{"compound": "In0.5625Ga0.4375P/In0.4375Ga0.5625As on InP(001)", "method": "ML-HSE06 + SOC", "remark": "this method failed a lab check", "E_c(second layer) - E_c(first layer) [eV]": -0.5}
{"compound": "AlSb₀.₁₂₅As₀.₈₇₅/Ga₀.₁₈₇₅In₀.₈₁₂₅P, pseudomorphic on GaAs(001)", "method": "ML-HSE06 + SOC", "remark": "this method failed a lab check", "E_c(second layer) - E_c(first layer) [eV]": -0.2}
{"compound": "InSb₀.₁₈₇₅As₀.₈₁₂₅/AlSb₀.₆₂₅P₀.₃₇₅, pseudomorphic on In₀.₂₅Ga₀.₇₅As(110)", "method": "ML-HSE06 + SOC", "remark": "this method failed a lab check", "E_c(second layer) - E_c(first layer) [eV]": 0.6}
{"compound": "Ga₀.₆₈₇₅In₀.₃₁₂₅As/Mg₀.₃₁₂₅Cd₀.₆₈₇₅S, pseudomorphic on InP(001)", "method": "ML-HSE06 + SOC", "remark": "this method failed a lab check", "E_c(second layer) - E_c(first layer) [eV]": 0.3}